Every entry in this file is a machine-learned estimate of what the listed functional would return, not a calculated or measured result. Some random noise has been added.

For reference, the estimated HSE06 pair stabilization energy (energy saved by combining two neutral defects into a neutral complex) for one Li atom adsorbed on the sheet paired with Be substituting for Mo at nearest-neighbour distance in monolayer MoSe2 is 1.66 eV.
The table lists the estimated r2SCAN+rVV10 work of separation for Rh(001) in contact with PdCoO2(01-12) (delafossite structure) across an interface containing an amount of O equivalent to 0.75 ML (remark: this method has passed no lab check, and failed one on pairs that react) as 1.5 J/m².
Checked the estimated r2SCAN+rVV10 relaxed separation work for MoB2(10-14) (rhombohedral MoB2 structure) coated with RuAl(110), with 5.3e14 atoms/cm² of Mg at the boundary (remark: this method has passed no lab check, and failed one on pairs that react) and got about 2.4 J/m².
What does estimated HSE06 give for the defect-defect binding energy of a complex of N on the Si sublattice and the Pt-on-Ge substitution at nearest-neighbour separation in SiGe, ordered as zinc blende (the real alloy is random) (remark: all defects neutral)? 1.6 eV.
We consider the Ta_i defect immediately neighbouring Au on the Ge sublattice in germanium, for which the estimated HSE06 neutral-pair binding energy (positive when the pair is more stable than its separate neutral parts) is 1.5 eV.
Entry for the vacancy-centred N2V cluster in silicon with one Ta atom in an interstitial position attached: estimated HSE06 trap binding energy (last interstitial only, all species neutral, positive if trapped) = about 2.33 eV.
The estimated HSE06 value of the binding energy (separated minus paired, all defects neutral) for the O interstitial as a nearest neighbour of the Cu_La substitutional defect in La2O3 is -0.5 eV.
With exchange and correlation described by estimated HSE06, the association energy (energy released on pairing, with all species neutral) for a pair of adjacent defects in HfSiO4 comprising substitutional Bi on the Hf site and Te at a site normally held by O is about 1.1 eV.
Applied to Mo(110) bonded to ZrO2(001) (tetragonal zirconia structure) with B at a dose of 8.9e14 cm^-2 in between (remark: not checked against measurements), estimated r2SCAN gives the relaxed adhesion energy (work per area to split the interface, minimized over which surface keeps the impurity) as 1.60 J/m2.
Based on estimated HSE06, the binding energy (drop in energy from two distant neutral defects to one neutral pair) for the Ru interstitial adjacent to the Sn-on-Si substitution in SiGe, ordered as zinc blende (the real alloy is random) is estimated at about 0.3 eV.
In this work, the dopant segregation energy for Zn substituting for Ge at the interface of Ge(111) with an overlayer of Ca5Si3 (remark: an idealized interface) at the estimated r2SCAN level is -0.6 eV.
The estimated r2SCAN segregation energy (dopant energy at the best interface site minus that inside the semiconductor) for an interstitial W atom at an interface site in the Sc/SiGe(001) stack (remark: an idealized interface) is about -1.55 eV.
Question: For Co(0001) bonded to Al-ended Ti2AlC(0001) (211 MAX structure) with a sheet density of 1.4e15 Si atoms per cm² in between (remark: this method has passed no lab check, and failed one on pairs that react), what is the relaxed separation work in estimated r2SCAN+rVV10? Answer: about 2.2 J/m2.
